## film of ZnTe(110) [F4̄3m] on Cu₂GeSe₃(010) [Cc]
ML-r²SCAN+rVV10 with HSE06 band edges results
barrier height for holes going from ZnTe to Cu₂GeSe₃: -0.32 eV

## Pnnm OsAs2(101) on Pnma SrZrO3(010), fit 2
ML-r²SCAN+rVV10 with HSE06 band edges results
barrier height for holes going from OsAs₂ to SrZrO₃: 2.91 eV

## Pm-3m K3OI(110) on Fd-3m Si(110), fit 3
ML-r²SCAN+rVV10 with HSE06 band edges results
barrier height for holes going from K₃OI to Si: -0.07 eV

## film of KF(100) [Fm3̄m] on HfO₂(101) [P4₂/nmc]
ML-r²SCAN+rVV10 with HSE06 band edges results
barrier height for holes going from KF to HfO₂: -1.35 eV

## film of Al₂O₃(0001) [R3̄c] on CuI(112̄0) [P6₃mc]
ML-r²SCAN+rVV10 with HSE06 band edges results
barrier height for holes going from Al₂O₃ to CuI: -2.48 eV

## film of RbHoO₂(101̄4) [R3̄m] on Al₂O₃(0001) [R3̄c]
ML-r²SCAN+rVV10 with HSE06 band edges results
remark: 4f levels left out
barrier height for holes going from RbHoO₂ to Al₂O₃: 0.96 eV

## P42/nmc HgI2(001) on P-3m1 MgBe2N2(0001)
ML-r²SCAN+rVV10 with HSE06 band edges results
barrier height for holes going from HgI₂ to MgBe₂N₂: -0.92 eV

## film of SnS(100) [Pnma] on SrZrO₃(100) [Pm3̄m]
ML-r²SCAN+rVV10 with HSE06 band edges results
barrier height for holes going from SnS to SrZrO₃: 2.27 eV

## film of MoSe₂(0001) [P6₃/mmc] on CuCrO₂(11̄02) [R3̄m], fit 2
ML-r²SCAN+rVV10 with HSE06 band edges results
barrier height for holes going from MoSe₂ to CuCrO₂: 0.32 eV

## P2/c ScTaO4(010) on Pm-3m BaSnO3(100)
ML-r²SCAN+rVV10 with HSE06 band edges results
barrier height for holes going from ScTaO₄ to BaSnO₃: -0.63 eV

## film of InGaN₂(100) [Pmc2₁] [wurtzite (11-20)] on ZnO(0001)B [P6₃mc], fit 2
ML-r²SCAN+rVV10 with HSE06 band edges results
barrier height for holes going from InGaN₂ to ZnO: 1.35 eV

## film of LiC(011) [Immm] on Na₂Se(111) [Fm3̄m], fit 2
ML-r²SCAN+rVV10 with HSE06 band edges results
barrier height for holes going from LiC to Na₂Se: -1.54 eV

## P-3m1 SnS2(0001) on I-42d CuBSe2(101)
ML-r²SCAN+rVV10 with HSE06 band edges results
barrier height for holes going from SnS₂ to CuBSe₂: -1.58 eV

## film of TbPO₄(110) [I4₁/amd] on Ca₂Ta₂O₇(110) [Fd3̄m]
ML-r²SCAN+rVV10 with HSE06 band edges results
remark: 4f levels left out
barrier height for holes going from TbPO₄ to Ca₂Ta₂O₇: -2.36 eV

## film of BaTiO₃(100) [Amm2] on As₂Te₃(201) [C2/m]
ML-r²SCAN+rVV10 with HSE06 band edges results
barrier height for holes going from BaTiO₃ to As₂Te₃: -1.92 eV

## film of LaLuO₃(100) [Pnma] on KBr(100) [Fm3̄m]
ML-r²SCAN+rVV10 with HSE06 band edges results
barrier height for holes going from LaLuO₃ to KBr: 0.95 eV

## P4/nmm WO3(001) on R-3m SrCN2(11-20)
ML-r²SCAN+rVV10 with HSE06 band edges results
barrier height for holes going from WO₃ to SrCN₂: -1.97 eV

## film of NaI(100) [Fm3̄m] on AlAs(110) [F4̄3m]
ML-r²SCAN+rVV10 with HSE06 band edges results
barrier height for holes going from NaI to AlAs: -1.30 eV

## Fm-3m RbI(100) on C2/c Ta2O5(111)
ML-r²SCAN+rVV10 with HSE06 band edges results
barrier height for holes going from RbI to Ta₂O₅: 1.44 eV

## film of CaSO₄(010) [Cmcm] on YAlO₃(100) [Pnma]
ML-r²SCAN+rVV10 with HSE06 band edges results
barrier height for holes going from CaSO₄ to YAlO₃: -0.83 eV

## Pnma SrHfO3(010) on P63mc AlN(10-10)
ML-r²SCAN+rVV10 with HSE06 band edges results
barrier height for holes going from SrHfO₃ to AlN: -1.00 eV

## film of MoS₂(0001) [P6₃/mmc] on BaO₂(110) [I4/mmm]
ML-r²SCAN+rVV10 with HSE06 band edges results
barrier height for holes going from MoS₂ to BaO₂: 0.04 eV

## film of Ba₄Ta₂O₉(0001) [P6₃/m] on InS(101) [Pnnm]
ML-r²SCAN+rVV10 with HSE06 band edges results
barrier height for holes going from Ba₄Ta₂O₉ to InS: -1.86 eV

## film of GdAlO₃(110) [Pnma] on MoS₂(0001) [P6₃/mmc]
ML-r²SCAN+rVV10 with HSE06 band edges results
remark: 4f levels left out
barrier height for holes going from GdAlO₃ to MoS₂: -1.71 eV

## film of Ar(100) [Fm3̄m] on LaN(100) [Fm3̄m]
ML-r²SCAN+rVV10 with HSE06 band edges results
barrier height for holes going from Ar to LaN: -7.23 eV

## film of Bi₂O₂Se(103) [I4/mmm] on LiF(100) [Fm3̄m]
ML-r²SCAN+rVV10 with HSE06 band edges results
barrier height for holes going from Bi₂O₂Se to LiF: 4.26 eV

## film of Ba₃SiO₅(112) [I4/mcm] on GaSb(110) [F4̄3m]
ML-r²SCAN+rVV10 with HSE06 band edges results
barrier height for holes going from Ba₃SiO₅ to GaSb: -0.84 eV

## film of Ca₄As₂O(001) [I4/mmm] on Sb₂TeSe₂(0001) [R3m]
ML-r²SCAN+rVV10 with HSE06 band edges results
barrier height for holes going from Ca₄As₂O to Sb₂TeSe₂: 0.54 eV

## film of GaSe(0001) [P6̄m2] on CoAsS(010) [Pca2₁]
ML-r²SCAN+rVV10 with HSE06 band edges results
barrier height for holes going from GaSe to CoAsS: 0.49 eV

## film of Pb₂O₃(101̄) [P2₁/c] on Ca₅P₃O₁₂F(112̄0) [P6₃/m]
ML-r²SCAN+rVV10 with HSE06 band edges results
barrier height for holes going from Pb₂O₃ to Ca₅P₃O₁₂F: 1.15 eV

## film of Bi₂Al₄O₉(010) [Pbam] on SrTe(100) [Fm3̄m]
ML-r²SCAN+rVV10 with HSE06 band edges results
barrier height for holes going from Bi₂Al₄O₉ to SrTe: -2.32 eV

## film of Rb₂S₃(100) [Cmc2₁] on AlGaN₂(100) [Pmc2₁] [wurtzite (11-20)]
ML-r²SCAN+rVV10 with HSE06 band edges results
barrier height for holes going from Rb₂S₃ to AlGaN₂: 1.24 eV